Within ML-DFT-r2SCAN, Ce/N site exchange in Th₂CeRaBa₂N₆ (Cmc2₁) (charge: 0) is found to have an energy to exchange two nearby atoms of 6.24 eV.
Within ML-r2SCAN with HSE06 band edges, B on Si's site in Ir3Si5 (P21/c) (in the growth that favours it most) (remark: further charges may be stable) is found to have a formation energy with Fermi level in mid gap of 0.76 eV.
Within ML-r2SCAN with HSE06 band edges, a film of Tm on GaN(0001̄) (remark: this method failed a lab check; 4f levels left out) is found to have an electron barrier of 0.33 eV.
Within ML-DFT-HSE06, GaLaSe₂ (R3̄m) is found to have an electronic permittivity of 7.91.
Within ML-DFT-HSE06, an As-on-Te substitution (As_Te) in Zn₃Te₂Se (Cc) (remark: further charges may be stable) is found to have a transition level above valence band (0/-1) of 0.12 eV.
In₀.₆₈₇₅Ga₀.₃₁₂₅As₀.₁₂₅P₀.₈₇₅/InAs₁₋ₓSbₓ (x = 0.1875), coherently strained to (001)-oriented GaAs was studied in ML-HSE06+SOC (remark: this method failed a lab check), where its electron barrier from the first layer into the second equals -0.50 eV.
Within ML-r2SCAN+rVV10, SnGa₂Tc (P2₁/c) is found to have an electron effective mass of 0.80 m_e.
Within an ML model of the study of adsorption in HSE06 (starting from r2SCAN's structures), the (212) surface plane of ScYLa₂N₄ (Pmmm) is found to have an adsorption energy of H by HSE06 of -0.70 eV.
a film of CrB on AlGaSb₂(110) was studied in ML-DFT-r2SCAN, where its interface energy equals 1.74 J/m².
Ir₄OsCr₃ (Cmmm) was studied in ML-DFT-r2SCAN, where its bulk modulus equals 272 GPa.
double perovskite PtCoLa₂O₆ was studied in ML-r2SCAN+U, where its static dielectric constant equals 19.5.
SrMgCl4 (P-1) (at 300 K) was studied in ML-DFT-r2SCAN, where its isotopically pure lattice thermal conductivity equals 0.85 W/(m K).